A fitted model's guesses for possibly hypothetical materials (not calculations):

Task: estimate the ML-r2SCAN with HSE06 band edges result for antisite bromine on the nitrogen sublattice in C$_{10}$H$_{22}$Br$_{2}$N$_{2}$ (C2/c) (remark: further charges may be stable).
Answer: charge-state transition level (0/+) referenced to the VBM 1.73 eV

Q: What does ML-r2SCAN give for ordered Al$_{0.5}$Ga$_{0.5}$ (Imm2)?
A: The plasma energy ħω_p is 9.91 eV.